Please note that all values here are machine-learned estimates of the indicated method's results, not actual calculations or measurements. Some random noise has been added.

Property: neutral binding energy (referenced to the two isolated neutral defects, positive if pairing is favoured); system: the In-on-Si substitution and one Sc atom in place of a host Si atom in adjacent positions in the SiC (P63mc) lattice; estimated HSE06 value: 0.0 eV.
The estimated HSE06 complex binding energy (sum of the two neutral formation energies minus that of the neutral pair) for a complex of an extra W atom between lattice sites and the Sn_Si substitutional defect at nearest-neighbour separation in Si is 0.3 eV.
Here the film-substrate work of separation (including relaxation, with the impurity remaining on the surface where it is more stable) for the La(111)-on-Ti-ended TiB2(0001) (aluminium diboride structure) interface carrying 9.5e14 atoms/cm² of Cl (remark: not checked against measurements) is given by estimated r2SCAN as 0.7 J/m².
The predicted segregation energy per dopant atom for Ta2Ni on Si(111) with Ag at an interstitial site at the interface (remark: an idealized interface), using estimated r2SCAN, is -2.0 eV.
Based on estimated HSE06, the neutral complex binding energy for an empty Zr lattice site adjacent to Pd at a site normally held by Hf in HfZrO4 (Pc) is estimated at about -0.03 eV.
The estimated HSE06 neutral-state binding energy for the nearest-neighbour pair of an adsorbed Sc atom and a vacancy on the Mo sublattice in monolayer MoTe2 is 4.05 eV.
The association energy (energy released on pairing, with all species neutral) that estimated HSE06 assigns to the centre in BAs (F-43m) resulting from the capture of a single Pt interstitial by a single As vacancy is 6.8 eV.
Estimated HSE06 binding energy (drop in energy from two distant neutral defects to one neutral pair) for an interstitial Li atom immediately neighbouring Hf on the Ge sublattice in germanium: 0.9 eV.
This section concerns one Ga atom in place of a host Si atom at the buried interface of Pt2Si-covered Si(110) (remark: an idealized interface), whose bulk-to-interface transfer energy (dopant energy at the best interface site minus that in the semiconductor) in estimated r2SCAN is -0.9 eV.
According to estimated r2SCAN, the interface segregation energy for RhSb on Si(001) with substitutional Zn at the interface (remark: an idealized interface) equals -1.97 eV.
The short answer is that the estimated r2SCAN minimum segregation energy (interface minus semiconductor interior, at the most favourable site) for an interface between TaAl3 and Ge(110) containing interstitial O (remark: an idealized interface) is about -3.9 eV.
Turning to a defect pair in SiGe (F-43m) with interstitial vanadium next to Ag substituting for Ge, the estimated HSE06 pairing energy (isolated neutral defects minus neutral pair, positive if bound) amounts to 2.08 eV.
Estimated HSE06 puts the defect-pair binding energy (all species neutral, positive for attraction) for the Si-on-N substitution and Cl occupying one N site in adjacent positions in the AlN (P63mc) lattice at 3.7 eV.
Note that the estimated r2SCAN+rVV10 relaxed film-substrate work of separation for the Au(111)/MoB(112) (α-MoB structure) interface after the addition of a sheet density of 8.7e14 S atoms per cm² (remark: this method has passed no lab check, and failed one on pairs that react) is about 0.6 J/m2.
The estimated r2SCAN value of the interface segregation energy (referenced to the dopant inside the semiconductor, negative if the best interface site attracts it) for one Ge atom in place of a host Si atom sitting between the Yb film and the Si(111) surface (remark: an idealized interface) is -0.3 eV.
With the estimated HSE06 functional, the neutral-pair binding energy for interstitial Mn in the first coordination shell of N on the Ge sublattice in SiGe, ordered as zinc blende (the real alloy is random) works out to about 1.9 eV.
